Surrogate-model predictions

B4 zinc(II) oxide, Sn-La pair (Sn_Zn–La_Zn); ML-predicted HSE06; pairing energy (energy cost of separating the pair) for (La_Zn–Sn_Zn) (q = +1) from La_Zn (q = +1) + Sn_Zn (q = +1) + e⁻ 0 eV
corundum (aluminum oxide), Li-Cl pair (Li_i–Cl_O); surrogate HSE06; pairing energy (energy cost of separating the pair) for (Cl_O–Li_i) (q = 0) from Cl_O (q = +1) + Li_i (q = -1) 1.34 eV
4H-SiC [P63mc], Be on Si's site next to interstitial N; ML-predicted HSE06; pairing energy (energy cost of separating the pair) for (Be_Si–N_i) (q = +2) from Be_Si (q = 0) + N_i (q = +2) 3.29 eV
monoclinic hafnia, Ti-Nb pair (Ti_Hf–Nb_Hf); ML-HSE06; pairing energy (energy cost of separating the pair) for neutral pair from neutral constituents 0.35 eV
cubic scandia [Ia-3], O-La pair (O_Sc–La_Sc); surrogate HSE06; pairing energy (energy cost of separating the pair) for E_F at the CBM 0.91 eV
IGZO [P2/m], Ta-Si pair (Ta_Ga–Si_In), an ordered alloy; estimated HSE06; pairing energy (energy cost of separating the pair) for (Si_In–Ta_Ga) (q = +3) from Si_In (q = +1) + Ta_Ga (q = +2) -0.26 eV
rutile titania [P4_2/mnm], Cr-Be pair (Cr_i–Be_Ti); ML-HSE06; pairing energy (energy cost of separating the pair) for (Be_Ti–Cr_i) (q = +1) from Be_Ti (q = -2) + Cr_i (q = +3) 1.24 eV
zinc-blende GaAs [F-43m], Zn on Ga's site next to interstitial F; ML-estimated HSE06; pairing energy (energy cost of separating the pair) for (Zn_Ga–F_i) (q = 0) from Zn_Ga (q = -1) + F_i (q = +1) 0.43 eV
zinc-blende indium(III) phosphide, Se-Ge pair (Se_P–Ge_In); ML-estimated HSE06; pairing energy (energy cost of separating the pair) for neutral pair from neutral constituents -0.37 eV
monoclinic zirconium dioxide, Mo-Mg pair (Mo_Zr–Mg_Zr); estimated HSE06; pairing energy (energy cost of separating the pair) for (Mg_Zr–Mo_Zr) (q = -1) from Mg_Zr (q = -2) + Mo_Zr (q = +1) 0.58 eV
ordered Hf0.5Zr0.5O2 [Pc], Fe-B pair (Fe_Zr–B_Zr), an ordered alloy; estimated HSE06; pairing energy (energy cost of separating the pair) for (B_Zr–Fe_Zr) (q = -4) from B_Zr (q = -1) + Fe_Zr (q = -3) 0.09 eV
carbon [Fd-3m], Cl-Sn pair (Cl_i–Sn_C); ML-estimated HSE06; pairing energy (energy cost of separating the pair) for neutral pair from neutral constituents 0.48 eV
diamond cubic silicon [Fd-3m], Ni-Na pair (Ni_i–Na_i); ML-estimated HSE06; pairing energy (energy cost of separating the pair) for neutral pair from neutral constituents 0.06 eV
Cu2O [Pn-3m], Al on Cu's site next to Y on Cu's site; ML-predicted HSE06; pairing energy (energy cost of separating the pair) for neutral pair from neutral constituents -1.16 eV
sinoite (disilicon dinitride oxide), O-Li pair (O_N–Li_Si); ML-estimated HSE06; pairing energy (energy cost of separating the pair) for E_F at midgap 4.15 eV
hexagonal La2O3 [P-3m1], In on La's site next to N on O's site; ML-HSE06; pairing energy (energy cost of separating the pair) for (In_La–N_O) (q = -1) from In_La (q = 0) + N_O (q = -1) 0.32 eV